Estimated by a model fitted to DFT

VTc (100)/Ta4N5 (001) junction | ML-predicted r2SCAN+rVV10 | work of separation W_sep 5.52 J/m²
P63/mmc Zr2InN(0001) on Pm-3m TaIr3(111) | ML-predicted r2SCAN+rVV10 | work of separation W_sep 5.34 J/m²
α-W (110)/WC (11-20) junction | ML-predicted r2SCAN+rVV10 | work of separation W_sep 5.51 J/m²
Ce (111)/Mo2N (001) (anti-anatase structure) interface | ML-predicted r2SCAN+rVV10 (remark: this method has passed no lab check, and failed one on pairs that react) | work of separation W_sep 3.22 J/m²
Sn (101)/Bi2O2Se (101) junction | ML-predicted r2SCAN+rVV10 (remark: this method failed a lab check: work of separation) | work of separation W_sep 0.62 J/m²
MnIr (112)/ZrGe2 (001) junction | ML-predicted r2SCAN+rVV10 | work of separation W_sep 3.37 J/m²
P63cm YInO3(10-10) on Fm-3m SnF3(100) | ML-predicted r2SCAN+rVV10 | work of separation W_sep 1.74 J/m²
RuAl (110)/V-terminated V2AlC (0001) (211 MAX structure) interface | ML-predicted r2SCAN+rVV10 (remark: this method has passed no lab check, and failed one on pairs that react) | work of separation W_sep 5.22 J/m²
Pnma SrRuO3(100) on P63/mmc Nb2GaC(0001) | ML-predicted r2SCAN+rVV10 | work of separation W_sep 3.71 J/m²
Cr5B3 (112)/Pm (0001) junction | ML-predicted r2SCAN+rVV10 | work of separation W_sep 3.67 J/m²
Pm-3m Ba3SnO(110) on Pm-3m TmTl(100) | ML-predicted r2SCAN+rVV10 | work of separation W_sep 1.21 J/m²
triclinic HfZrO4 (001) [baddeleyite (001)]/PrN (100) junction | ML-predicted r2SCAN+rVV10 | work of separation W_sep 1.87 J/m²